compound  space group  system  method  remark  (+1/0) thermodynamic transition level above the valence band edge [eV]
tetragonal double perovskite GaO$_{6}$SbSr$_{2}$  -  iron replacing gallium ($\mathrm{Fe_{Ga}}$)  ML-r²SCAN with HSE06 band edges  further charges may be stable  0.99
As$_{2}$Sc  P2$_{1}$/c, monoclinic  arsenic vacancy defect ($\mathrm{v_{As}}$)  ML-r²SCAN+rVV10 with HSE06 band edges  further charges may be stable  0.30
Ca$_{2}$O$_{3}$Sr  P$\bar{3}$m1, trigonal  lithium replacing strontium ($\mathrm{Li_{Sr}}$)  ML-DD-RSH-CAM  further charges may be stable  1.24
cubic calcium fluoride  -  manganese replacing calcium ($\mathrm{Mn_{Ca}}$)  ML-r²SCAN with HSE06 band edges  further charges may be stable  3.92
ordered Mg$_{0.75}$Zn$_{0.25}$O  P4/mmm, tetragonal  chlorine replacing oxygen ($\mathrm{Cl_{O}}$)  ML-hybrid DFT (HSE06)  further charges may be stable  4.55
CdMgS$_{4}$Zn$_{2}$  Pc, monoclinic  manganese replacing magnesium ($\mathrm{Mn_{Mg}}$)  ML-DD-RSH-CAM  further charges may be stable  0.43
BeCa$_{2}$N$_{2}$  I4/mmm, tetragonal  calcium antisite on the beryllium site ($\mathrm{Ca_{Be}}$)  ML-r²SCAN with HSE06 band edges  further charges may be stable  0.26
ZnSe$_{2}$O$_{5}$ (zinc diselenite)  Pbcn, orthorhombic  vanadium replacing zinc  ML-r²SCAN with HSE06 band edges  further charges may be stable  2.68
BaHfO$_{6}$W  Pna2$_{1}$, orthorhombic  fluorine replacing oxygen ($\mathrm{F_{O}}$)  ML-hybrid DFT (HSE06)  further charges may be stable  3.86
Ba$_{2}$N$_{4}$NaRe  P2$_{1}$/m, monoclinic  interstitial nitrogen ($\mathrm{N_{i}}$)  ML-r²SCAN with HSE06 band edges  further charges may be stable  1.26
ZnSiO$_{3}$ (zinc metasilicate)  C2/c, monoclinic  chlorine replacing oxygen ($\mathrm{Cl_{O}}$)  ML-r²SCAN with HSE06 band edges  further charges may be stable  4.93
Se$_{5}$Te  C2, monoclinic  antimony replacing selenium ($\mathrm{Sb_{Se}}$)  ML-r²SCAN+rVV10 with HSE06 band edges  further charges may be stable  0.23
CuAlS$_{2}$ (copper aluminum disulfide)  I$\bar{4}$2d, tetragonal  palladium replacing copper ($\mathrm{Pd_{Cu}}$)  ML-DD-RSH-CAM  further charges may be stable  1.53
B$_{6}$Cd$_{6}$O$_{18}$SrZr  R$\bar{3}$, rhombohedral  fluorine replacing oxygen ($\mathrm{F_{O}}$)  ML-r²SCAN with HSE06 band edges  further charges may be stable  4.15
Li9InSn2P6  P-1  interstitial P  ML-hybrid DFT (HSE06)  further charges may be stable  0.68
Mg$_{6}$Se$_{7}$  P$\bar{3}$m1, trigonal  interstitial magnesium ($\mathrm{Mg_{i}}$)  ML-r²SCAN with HSE06 band edges  further charges may be stable  2.03